Estimates from a network trained on simulations for known or invented materials (not calculations):

Formula	Symmetry	Functional	Remark	Result
largely disordered CdTc gate on zirconia	-	ML-DFT-r2SCAN	a learned potential made the glass	unrelaxed work of separation 1.26 J/m^2
AlSiBON glass (19 at.% Al, 14.7 at.% Si, 5.9 at.% B, 47.7 at.% O and 12.7 at.% N)	-	ML-r2SCAN+rVV10	a learned potential made the glass	E-modulus 124 GPa
RbErW₂O₈	P321	ML-DFT-r2SCAN	-	hole effective mass 5.1 mₑ
P4/nmm Ta₂Se (001) contact to Pnma Sr₃SiO (010)	-	ML-r2SCAN+rVV10 with HSE06 band edges	this method failed a lab check	Ec − EF at the interface 0.75 eV
lanthanum silicon strontium oxide glass (La₀.₅₄Si₀.₃₆Sr₀.₁O₁.₆₃)	-	ML-DFT-r2SCAN	a learned potential made the glass	static k value 16.3
Hf solute in Pt at 700 K	-	ML-DFT-r2SCAN	-	free energy of grain boundary segregation -0.04 eV
amorphous SiO2/HfO2 with an oxide layer of 75% Sr and 25% Li	-	ML-DFT-r2SCAN	a learned potential made the glass; this method failed a lab check; the HfO2 is largely crystalline	Vth shift -1.135 V
interface of In₀.₆₈₇₅Al₀.₃₁₂₅As₀.₆₈₇₅Sb₀.₃₁₂₅ with InₓAl₁₋ₓSb (x = 0.125) on ZnTe(001)	-	ML-HSE06+SOC	this method failed a lab check	VBO (In₀.₆₈₇₅Al₀.₃₁₂₅As₀.₆₈₇₅Sb₀.₃₁₂₅ relative to In₀.₁₂₅Al₀.₈₇₅Sb) -0.21 eV
HgZr3P4	P2/c	ML-DFT-r2SCAN	-	formation energy per atom -1.07 eV/atom
HgTe₁₃Pd₂Au₃ (001)	P1	ML-r2SCAN+rVV10	-	WF 4.88 eV
Rh(111) on YVO4(110) (zircon structure)	-	ML-r2SCAN+rVV10 with HSE06 band edges	-	Ec − EF at the interface 0.65 eV
ML platinum disulfide/cobalt (10-10) interface	-	ML-r2SCAN+rVV10 with HSE06 band edges	this method failed a lab check	Ec − EF at the interface 1.31 eV